Predictions of a model fitted to DFT for possibly hypothetical materials (not calculations)

ML-r2SCAN+rVV10 predicts that non-crystalline Y2O3-Na2O-ZrO2 (molar ratio 51.5:42.7:5.8) (remark: a learned potential made the glass) has a density ρ of 4.16 g/cm3.

ML-r2SCAN+rVV10 gives non-crystalline Si0.92La0.08ON0.64 (remark: a learned potential made the glass) a density ρ of 3.02 g/cm3.

ML-r2SCAN+rVV10 predicts that amorphous Fe89Si11 oxide (remark: a learned potential made the glass) has a density ρ of 4.75 g/cm3.

ML-r2SCAN gives amorphous Ni39B51Fe10 (remark: a learned potential made the glass) a density ρ of 6.94 g/cm3.

ML-r2SCAN+rVV10 gives non-crystalline SnO2-SiO2-Al2O3 (molar ratio 69.5:23.5:7) (remark: a learned potential made the glass) a density ρ of 5.25 g/cm3.

ML-r2SCAN+rVV10 predicts that non-crystalline B2O3-La2O3-SiO2 (molar ratio 53:20.9:26.1) (remark: a learned potential made the glass) has a density ρ of 3.52 g/cm3.

ML-r2SCAN+rVV10 gives non-crystalline Ge55P31Te14 (remark: a learned potential made the glass) a density ρ of 4.71 g/cm3.

ML-r2SCAN+rVV10 predicts that non-crystalline ZrO2-Al2O3-La2O3-HfO2 (molar ratio 43:20.1:14.1:22.8) (remark: a learned potential made the glass) has a density ρ of 5.83 g/cm3.

ML-r2SCAN+rVV10 gives amorphous Cu72In28 oxide (remark: a learned potential made the glass) a density ρ of 6.13 g/cm3.

ML-r2SCAN+rVV10 gives non-crystalline Sb48S28Te24 (remark: a learned potential made the glass) a density ρ of 5.19 g/cm3.

ML-r2SCAN+rVV10 predicts that non-crystalline Al2O3-Ta2O5-HfO2 (molar ratio 53.1:23.9:23) (remark: a learned potential made the glass) has a density ρ of 5.83 g/cm3.

ML-r2SCAN+rVV10 gives non-crystalline Al0.55Zr0.45O0.69N0.69 (remark: a learned potential made the glass) a density ρ of 4.39 g/cm3.

ML-r2SCAN+rVV10 gives non-crystalline La0.46Ti0.24Si0.23Al0.07O0.8N0.63 (remark: a learned potential made the glass) a density ρ of 5.05 g/cm3.

ML-r2SCAN+rVV10 predicts that amorphous Si37Se60Te3 (remark: a learned potential made the glass) has a density ρ of 3.23 g/cm3.

ML-r2SCAN+rVV10 gives amorphous Co67Bi33 oxide (remark: a learned potential made the glass) a density ρ of 7.17 g/cm3.

ML-r2SCAN+rVV10 predicts that amorphous Ge13Sb77Se10 (remark: a learned potential made the glass) has a density ρ of 5.90 g/cm3.

ML-r2SCAN+rVV10 gives non-crystalline Al0.35Si0.33Y0.32O0.83N0.56 (remark: a learned potential made the glass) a density ρ of 3.81 g/cm3.

ML-r2SCAN+rVV10 predicts that non-crystalline Al2O3-SrO (34.7 mol% SrO, balance Al2O3) (remark: a learned potential made the glass) has a density ρ of 3.37 g/cm3.

ML-r2SCAN+rVV10 gives non-crystalline SiO2/Al2O3-doped SnO2 (10.8 mol% SiO2 and 7.5 mol% Al2O3) (remark: a learned potential made the glass) a density ρ of 5.82 g/cm3.

ML-r2SCAN+rVV10 predicts that non-crystalline Si0.73B0.27O1.31N0.37 (remark: a learned potential made the glass) has a density ρ of 2.26 g/cm3.

ML-r2SCAN+rVV10 gives non-crystalline Al2O3-MgO-HfO2-SiO2 (molar ratio 29:45.2:16.8:9) (remark: a learned potential made the glass) a density ρ of 4.15 g/cm3.

ML-r2SCAN+rVV10 predicts that amorphous As25Se75 (remark: a learned potential made the glass) has a density ρ of 4.33 g/cm3.

ML-r2SCAN+rVV10 gives non-crystalline Se64Zn36 (remark: a learned potential made the glass) a density ρ of 4.69 g/cm3.

ML-r2SCAN+rVV10 gives amorphous Sb26As25Se49 (remark: a learned potential made the glass) a density ρ of 5.00 g/cm3.